Surrogate-model predictions for possibly hypothetical materials (not first-principles results):

Within ML-r2SCAN with HSE06 band edges, the interface between Zr2Ni and AlGaAs2(001) (remark: this method failed a lab check) is found to have a Schottky barrier height for electrons of 0.8 eV.

Within ML-r2SCAN with HSE06 band edges, Pt5Ga3 on Si(110), with segregated Mo (remark: this method failed a lab check) is found to have a Schottky barrier height for electrons of 0.7 eV.

Within ML-r2SCAN with HSE06 band edges, the interface between NbRh3 and N-terminated diamond(001) (remark: this method failed a lab check) is found to have a Schottky barrier height for electrons of 3.3 eV.

Within ML-r2SCAN with HSE06 band edges, Ca5Au2 on Ge(001) (remark: this method failed a lab check) is found to have a Schottky barrier height for electrons of 0.3 eV.

Within ML-r2SCAN with HSE06 band edges, Au2Pb on Si(110), with segregated Pt (remark: this method failed a lab check) is found to have a Schottky barrier height for electrons of 0.7 eV.

Within ML-r2SCAN with HSE06 band edges, the interface between Ca2In and Si(110) (remark: this method failed a lab check) is found to have a Schottky barrier height for electrons of 0.5 eV.

Within ML-r2SCAN with HSE06 band edges, TiS on AlGaN2(000-1) (remark: this method failed a lab check) is found to have a Schottky barrier height for electrons of 1.5 eV.

ErPt3 on ZnS(001) was studied in ML-r2SCAN with HSE06 band edges (remark: this method failed a lab check; 4f levels left out), where its Schottky barrier height for electrons equals 1.1 eV.

the interface between TiAl2 and ZnS(001) was studied in ML-r2SCAN with HSE06 band edges (remark: this method failed a lab check), where its Schottky barrier height for electrons equals 1.0 eV.

Within ML-r2SCAN with HSE06 band edges, RhSi on BAs(001) (remark: this method failed a lab check) is found to have a Schottky barrier height for electrons of 1.4 eV.

the interface between WP2 and SiGe(110) was studied in ML-r2SCAN with HSE06 band edges (remark: this method failed a lab check), where its Schottky barrier height for electrons equals 0.6 eV.

Within ML-r2SCAN with HSE06 band edges, V3Ir on ZnTe(001) (remark: this method failed a lab check) is found to have a Schottky barrier height for electrons of 1.5 eV.